These calculated values have been blurred a little, so none is exact

Within approximate HSE06, Al on Hf's site next to a vacancy of O in Hf0.5Zr0.5O2 in hafnia's polar orthorhombic form, with Hf and Zr in alternate (001) planes is found to have a depth of the +2/+1 level below the CBM of 5.24 eV.

Within approximate HSE06, Ga on Sn's site next to Ga on Sn's site in rutile SnO2 is found to have a E_C − ε(-1/-2) of 1.33 eV.

A C_La substitution in A-type La2O3 was studied in approximate HSE06 (remark: a lower state of C_La(+2) may be missing; C_La can rearrange into a lower defect; the host may rearrange around C_La(+3)), where its distance of the +3/+2 level below the conduction band equals 5.49 eV.

Substitutional Ti on the W sublattice in 2H-WSe2 (P63/mmc) was studied in approximate HSE06, where its CBM-referenced depth of ε(-1/-2) equals 0.83 eV.

Fluorine at an oxygen site paired with a missing yttrium atom in bixbyite Y2O3 was studied in approximate HSE06 (remark: the host may rearrange around F_O–v_Y(+2); the host may rearrange around F_O–v_Y(+1)), where its ε(+2/+1) measured down from the conduction band edge equals 4.2 eV.

Within approximate HSE06, a complex of magnesium substituting for silicon and sulfur in place of one oxygen atom in α-quartz SiO2 (P3221) is found to have a transition level below conduction band (-1/-2) of 3.01 eV.

Within approximate HSE06, a vacancy of Mg next to interstitial H in rock-salt MgO is found to have a transition level below conduction band (+1/0) of 5.85 eV.